# Estimates from a network trained on simulations for possibly hypothetical materials (not calculations)

With ML-r²SCAN+SOC, we obtain for Ra₃CaPb₂O₆ (P3̄m1, #164) a valence-band spin-splitting coefficient α of 0.0000 eV Å.